These calculated values have been blurred a little, so none is exact

- α-Al2O3, La atom occupying an Al site paired with a La_Al substitution: approximate HSE06 binding energy of the neutral pair 0.21 eV
- HfO2 (Pca21), nearest-neighbour configuration of the Si_Hf substitutional defect and Mg occupying one Hf site: approximate HSE06 energy of the -2/-3 transition above the valence band top 5.53 eV